Machine-learning estimates, not calculations

When Ti on Hf's site next to interstitial vanadium (V, which isn't a vacancy) in HfO2 [Pca21] is calculated with estimated HSE06 (remark: shallow levels aren't counted), the (+2/+1) level relative to the valence band maximum is 3.07 eV.